Q: What does ML-r2SCANh give for tetragonal Sr18HfSc6Zn3CdO33 (#111)?
A: The static relative permittivity is 19.

Q: What does ML-r2SCAN give for tetragonal Pd2Cu3Se (#123)?
A: The ΔE_f is -0.1 eV/atom.

Q: What does ML-r2SCAN give for Sr2Pt3ZnSi4 (P-4m2)?
A: The bare plasma frequency ω_pl is 5.0 eV.

Task: estimate the ML model of the study of adsorption in HSE06+D4 (starting from r2SCAN's structures) result for the (10-10) hexagonal CaCuPb surface (#186).
Answer: energy of adsorption of H2O from the D4-corrected HSE06 hybrid functional -0.9 eV

Q: What does ML-r2SCAN give for Ga2Cu7Ni30P (P4/mmm)?
A: The bare plasma frequency ω_pl is 4.0 eV.

Q: What does an ML model of a dielectric-dependent hybrid+SOC give for β-AlGaO3/β-Al0.5In0.25Ga1.25O3 on β-Al0.75Ga1.25O3(001) (remark: this method failed a lab check)?
A: The CBM of β-Al0.5In0.25Ga1.25O3 relative to β-AlGaO3 is -0.8 eV.

Q: What does ML-r2SCAN+rVV10 give for the (11-20) rhombohedral MnCrTe3 surface (#148)?
A: The work function Φ is 5.2 eV.

Task: estimate the ML-RPBE result for the (001) surface of LaFeAl (C2/m).
Answer: ΔE_N (RPBE) -1.3 eV

Q: What does ML-HSE06+SOC give for InP/Al0.125Ga0.875As0.0625Sb0.9375 on InP(001) (remark: this method failed a lab check)?
A: The CBM of Al0.125Ga0.875As0.0625Sb0.9375 relative to InP is 0.6 eV.

Q: What does ML-r2SCAN+rVV10 with HSE06 band edges give for HfSe2 monolayer on a TiSe2 electrode (remark: this method failed a lab check)?
A: The n-type Schottky barrier height is 0.7 eV.

Q: What does ML-PBEsol give for the (1 0 0) triclinic Ta2NiGe surface (#2)?
A: The surface energy σ is 2.3 J m⁻².

Q: What does ML-r2SCAN+rVV10 give for R-3m NaInS2(10-14) with a Pm-3m Ti3InN(100) overlayer, fit 2 (remark: this method failed a lab check)?
A: The ideal work of separation is 1.9 J m⁻².

Task: estimate the ML-r2SCAN+rVV10 result for a-Nb0.75Te0.25O2.38 (remark: a learned potential made the glass).
Answer: mass per unit volume 4.6 g/cc

Task: estimate the ML-r2SCAN result for the (3 1 0) monoclinic Sr2Ag(AsO4)2 surface (#12) (from the bulk band edges).
Answer: E_vac − E_VBM 6.6 eV

Q: What does ML-r2SCAN give for monoclinic Cr5O7(OH) (#7) (temperature: 300 K)?
A: The isotopically pure lattice thermal conductivity is 29 W/m·K.

Task: estimate the ML-r2SCAN result for orthorhombic MgZnTe2 (#31).
Answer: static relative permittivity 9

Q: What does ML-r2SCAN, quasi-harmonic to first order give for orthorhombic MgPd5P (#69)?
A: The α_V/3 at 300 K (r2SCAN) is 13 10⁻⁶/K.

Q: What does ML-r2SCAN with HSE06 band edges give for a NbIr contact on AlAs(001) (remark: this method failed a lab check)?
A: The n-type Schottky barrier height is 0.8 eV.

Task: estimate the ML-r2SCAN+U result for monoclinic CaZn2O4 (#12).
Answer: hole effective mass 2.2 m_0

Q: What does ML-r2SCAN give for PaSn2 (P6222)?
A: The bulk elastic modulus is 84 GPa.

Q: What does ML-r2SCAN+rVV10 give for amorphous Ge17S54Te29 (remark: a learned potential made the glass)?
A: The mass per unit volume is 3.7 g/cc.

Task: estimate the ML-PBEsol+SOC result for Sc6Bi5Te (P-62m).
Answer: ρ(300 K) 32 μΩ·cm

Task: estimate the ML-r2SCAN+U result for trigonal SmCrTeO6 (#163).
Answer: modulus of rigidity 73 GPa

Task: estimate the ML-r2SCAN result for tetragonal La5Sc4Rh4 (#87).
Answer: ΔE_f -0.5 eV/atom

Q: What does ML-HSE06+D3 give for orthorhombic ZnTl4Se5 (#31)?
A: The high-frequency dielectric constant is 9.

Q: What does ML-r2SCAN give for the (0001) hexagonal Mg2OsZn3 surface (#174)?
A: The work function Φ is 3.8 eV.

Task: estimate the ML-r2SCAN result for BaLi2Mn8Al10Bi4 (F-43m).
Answer: bare plasma frequency ω_pl 1.7 eV

Task: estimate the ML-r2SCAN+rVV10 result for amorphous magnesium oxynitride (MgO0.667N0.222) (remark: a learned potential made the glass).
Answer: E_form -2.1 eV/atom

Task: estimate the ML-r2SCAN+rVV10 result for rhombohedral RbNa2TlI6 (#146).
Answer: modulus of rigidity 4.7 GPa

Q: What does ML-r2SCAN+U and HSE06 give for Li2MnSiO4 (I-4m2)?
A: The high-frequency dielectric constant is 2.8.

Task: estimate the ML-r2SCAN result for dilute-limit Al incorporation in Pd.
Answer: dissolution energy from the elemental solute -2.7 eV

Q: What does ML-HSE06+SOC give for the junction between Ge0.40625Si0.59375 and Ge0.34375Si0.65625, pseudomorphic on Si0.875Ge0.125(001) (remark: this method failed a lab check)?
A: The VBM of Si0.59375Ge0.40625 relative to Si0.65625Ge0.34375 is 0.1 eV.